# Estimates from a network trained on simulations for known or invented materials (not first-principles results)

ML-r2SCAN+rVV10 run on Pt₃As₂Se₈(101̄0) [P3̄m1] finished: VBM depth below vacuum = 5.42 eV
ML-DFT (r2SCAN) run on ZnAl₂SnP₄(112) [I4̄] finished: VBM depth below vacuum = 5.58 eV
ML-DFT (r2SCAN) run on Sb₂O₅ (antimony pentoxide) [P6₃/mmc], (101̄3) surface plane finished: VBM depth below vacuum = 7.50 eV
ML-r2SCAN+rVV10 run on CdGa4As4Se [R3m], (11-20) surface finished: VBM depth below vacuum = 5.35 eV
ML-r2SCAN+rVV10 run on La₃SbS₆(001) [P2₁] finished: VBM depth below vacuum = 5.50 eV
ML-r2SCAN+rVV10 run on Nb₃SeCl₇(112̄0) [P3m1] finished: VBM depth below vacuum = 5.54 eV
ML-DFT (r2SCAN) run on LaAl₃Hf₂Ta₂N₁₀(100) [P1̄] finished: VBM depth below vacuum = 4.43 eV
ML-DFT (r2SCAN) run on ThHfO₄(001) [I4₁/a] finished: VBM depth below vacuum = 6.90 eV